Learned estimates of DFT results for possibly hypothetical materials:

Calculations on the CdSe/Cd0.5625Mg0.4375Se heterojunction, (001) orientation, at the in-plane lattice constant of ZnTe with ML-HSE06 + spin-orbit coupling (remark: this method failed a lab check) yield an electron barrier from the first layer into the second of 0.51 eV.

Calculations on the In0.4375Al0.5625As/AlP heterojunction, (001) orientation, at the in-plane lattice constant of Al0.1875Ga0.8125P with ML-HSE06 + spin-orbit coupling (remark: this method failed a lab check) yield an electron barrier from the first layer into the second of -0.17 eV.

Calculations on the Si0.71875Ge0.28125/Al0.25Ga0.75As heterojunction, (110) orientation, at the in-plane lattice constant of GaAs with ML-HSE06 + spin-orbit coupling (remark: this method failed a lab check) yield an electron barrier from the first layer into the second of 0.43 eV.

With ML-HSE06 + spin-orbit coupling, we obtain for the GaSb/Zn0.25Cd0.75S0.4375Te0.5625 heterojunction, (001) orientation, at the in-plane lattice constant of GaSb (remark: this method failed a lab check) an electron barrier from the first layer into the second of -0.24 eV.

With ML-HSE06 + spin-orbit coupling, we obtain for In0.5Al0.5As/Zn0.625Mg0.375Te on GaAs(001) (remark: this method failed a lab check) an electron barrier from the first layer into the second of 0.37 eV.

With ML-HSE06 + spin-orbit coupling, we obtain for the Zn0.875Mg0.125Se0.9375Te0.0625/In0.375Al0.625P heterojunction, (001) orientation, at the in-plane lattice constant of GaAs (remark: this method failed a lab check) an electron barrier from the first layer into the second of 0.01 eV.

Calculations on InP/Al0.5625Ga0.4375As on GaAs(001) with ML-HSE06 + spin-orbit coupling (remark: this method failed a lab check) yield an electron barrier from the first layer into the second of 0.53 eV.

With ML-HSE06 + spin-orbit coupling, we obtain for GaAs/AlAs0.5625P0.4375 on AlP(110) (remark: this method failed a lab check) an electron barrier from the first layer into the second of -0.40 eV.